Machine-learning estimates, not calculations

Calculations on Ga on Hf's site next to P on Zr's site in HfZrO4 (Pc) (an ordered alloy) with ML-HSE06 yield an energy released by the reaction Ga_Hf(-2) + P_Zr(-3) → Ga_Hf–P_Zr(-5) of -0.1 eV. Calculations on an As atom occupying an O site next to a Na_i interstitial in hexagonal La2O3 with ML-HSE06 yield a binding energy (positive if they attract) (As_O(+1) + Na_i(+1) → As_O–Na_i(+2)) of 0.15 eV.